Approximate values: calculated results with some random noise added.

Modelling a V_N center in GaN (gallium nitride) with approximate HSE06, one finds that the (+3/+1) level's depth below the conduction band minimum is about 2.97 eV.
If you need the (0/−1) level's depth below the conduction band minimum for the C_Si–Al_Si pair in alpha-quartz silica, approximate HSE06 gives 5.70 eV.
As for Ca on Zr's site next to La on Zr's site in monoclinic ZrO2 (P21/c) (remark: the host may rearrange around Ca_Zr–La_Zr(0); the host may rearrange around Ca_Zr–La_Zr(-1)), the (0/−1) level's depth below the conduction band minimum with approximate HSE06 comes out at 4.0 eV.
Estimated (−2/−3) level's depth below the conduction band minimum for the V_Y–Zr_Y pair in C-type yttrium oxide (remark: at or just beyond a band edge in HSE06) (approximate PBE0): about 0.1 eV.
The short answer is that the approximate HSE06 (−1/−2) level's depth below the conduction band minimum for the F_i–C_i pair in 4H-silicon carbide is 0.37 eV.
For the C_i–Au_Si pair in Si (silicon) (remark: Au_Si–C_i(-1) can rearrange into a lower defect; Au_Si–C_i can rearrange into a lower defect), the approximate HSE06 (−1/−2) level's depth below the conduction band minimum is about 0.19 eV.
The approximate HSE06 number for the (−1/−2) level's depth below the conduction band minimum of Au on Si's site next to Sb on Si's site in diamond cubic Si (Fd-3m) (remark: at or just beyond a band edge in HSE06) is about -0.23 eV.
The short answer is that the approximate HSE06 (+1/−1) level's depth below the conduction band minimum for the V_Ga–Sn_In pair in InGaZnO4 (IGZO) (P2/m, ordered mixed crystal) (remark: the host may rearrange around Sn_In–v_Ga(+1)) is about 1.85 eV.
With exchange and correlation described by approximate HSE06, the (+3/+1) level's depth below the conduction band minimum for a vacancy of O next to interstitial H in β-Ga2O3 (C2/m) (remark: the atom fills the vacancy) is about 1.84 eV.
For the (−1/−3) level's depth below the conduction band minimum of the Mg_Hf–La_Hf pair in ordered Hf0.5Zr0.5O2 (Pc, ordered mixed crystal), approximate HSE06 yields 2.97 eV.
Entry for the V_Si–Hf_Si pair in α-quartz silica (remark: the host may rearrange around Hf_Si–v_Si(-1); Hf_Si–v_Si(-4) can rearrange into a lower defect; Hf_Si–v_Si(-4) has rearranged away from the named sites; Hf_Si–v_Si(-4) may not be converged; Hf_Si–v_Si can rearrange into a lower defect): approximate HSE06 (−1/−4) level's depth below the conduction band minimum = 2.1 eV.
This section concerns the V_O–C_N pair in sinoite (disilicon dinitride oxide), whose (0/−1) level's depth below the conduction band minimum in approximate HSE06 is 3.87 eV.
Density functional theory with approximate HSE06 puts the donor ionization energy (+1/0) for the V_N–Li_Al pair in AlN (aluminum nitride) at 3.4 eV.
Question: For the Ti_Al–Hf_Al pair in AlN (aluminum nitride), what is the (0/−1) level's depth below the conduction band minimum in approximate HSE06? Answer: about 0.8 eV.
What does approximate PBE0 give for the (0/−1) level's depth below the conduction band minimum of a Hf_Si center in alpha-quartz silica (P3_221) (remark: at or just beyond a band edge in HSE06)? 0.54 eV.
What does approximate HSE06 give for the donor ionization energy (+1/0) of the F_i–Si_In pair in bixbyite indium oxide (Ia-3) (remark: the host may rearrange around Si_In–F_i(+1); Si_In–F_i(0) is lower with its parts further apart; Si_In–F_i can rearrange into a lower defect)? about 1.53 eV.
[approximate HSE06] The (−1/−2) level's depth below the conduction band minimum for a Ti_Zr center in monoclinic zirconia is 0.0 eV.
Approximate HSE06 puts the donor ionization energy (+1/0) for N on O's site next to Sn on Si's site in alpha-quartz SiO2 (P3221) at about 6.8 eV.
